# Properties predicted by machine learning for materials that may not exist (not calculations)

formula & functional & remark & RI at 633 nm \\
\hline
amorphous 48SnO$_{2}$-45ZnO-7HfO$_{2}$ (mol%) & ML-r2SCAN with HSE06's shift & a learned potential made the glass; this method failed a lab check & 2.058 \\
amorphous 74.5HfO$_{2}$-13.8ZrO$_{2}$-6.4Ta$_{2}$O$_{5}$-5.3SiO$_{2}$ (mol%) & ML-r2SCAN with HSE06's shift & a learned potential made the glass; this method failed a lab check & 2.089 \\
amorphous Ta74B14Al8La4 oxide & ML-r2SCAN with HSE06's shift & a learned potential made the glass; this method failed a lab check & 1.999 \\
amorphous 73.9Al$_{2}$O$_{3}$-26.1TiO$_{2}$ (mol%) & ML-r2SCAN with HSE06's shift & a learned potential made the glass; this method failed a lab check & 1.799 \\
amorphous 52.1In$_{2}$O$_{3}$-18.8Al$_{2}$O$_{3}$-29.1ZnO (mol%) & ML-r2SCAN with HSE06's shift & a learned potential made the glass; this method failed a lab check & 2.014 \\
amorphous Si$_{0.88}$Ta$_{0.12}$O$_{0.824}$N$_{0.824}$ & ML-r2SCAN with HSE06's shift & a learned potential made the glass; this method failed a lab check & 1.881 \\
amorphous 79SiO$_{2}$-11GeO$_{2}$-10WO$_{3}$ (mol%) & ML-r2SCAN with HSE06's shift & a learned potential made the glass; this method failed a lab check & 1.538 \\
amorphous 69.8MgO-24.3ZrO$_{2}$-5.8Al$_{2}$O$_{3}$ (mol%) & ML-r2SCAN with HSE06's shift & a learned potential made the glass; this method failed a lab check & 1.839 \\
amorphous Ca$_{0.4}$Si$_{0.3}$Ba$_{0.3}$O$_{0.777}$N$_{0.349}$ & ML-r2SCAN with HSE06's shift & a learned potential made the glass; this method failed a lab check & 1.943 \\
amorphous 82.4TiO$_{2}$-11.2B$_{2}$O$_{3}$-6.5In$_{2}$O$_{3}$ (mol%) & ML-r2SCAN with HSE06's shift & a learned potential made the glass; this method failed a lab check & 2.231 \\
amorphous 68.5Al$_{2}$O$_{3}$-16.7In$_{2}$O$_{3}$-14.8HfO$_{2}$ (mol%) & ML-r2SCAN with HSE06's shift & a learned potential made the glass; this method failed a lab check & 1.790 \\
amorphous B73Y27 oxynitride with 14% N & ML-r2SCAN with HSE06's shift & a learned potential made the glass; this method failed a lab check & 1.743 \\
amorphous Ti$_{0.66}$Si$_{0.3}$Al$_{0.04}$O$_{1.251}$N$_{0.486}$ & ML-r2SCAN with HSE06's shift & a learned potential made the glass; this method failed a lab check & 2.297 \\
amorphous 67.3In$_{2}$O$_{3}$-19.6Ga$_{2}$O$_{3}$-13.1ZnO (mol%) & ML-r2SCAN with HSE06's shift & a learned potential made the glass; this method failed a lab check & 2.099 \\
amorphous 73B$_{2}$O$_{3}$-27Al$_{2}$O$_{3}$ (mol%) & ML-r2SCAN with HSE06's shift & a learned potential made the glass; this method failed a lab check & 1.506 \\
amorphous 81Bi$_{2}$O$_{3}$-19La$_{2}$O$_{3}$ (mol%) & ML-r2SCAN with HSE06's shift & a learned potential made the glass; this method failed a lab check & 2.296 \\